{"compound": "AlIn7Sn2As9", "space_group": "C222", "method": "ML-r2SCAN+rVV10", "E_f [eV/atom]": -0.26}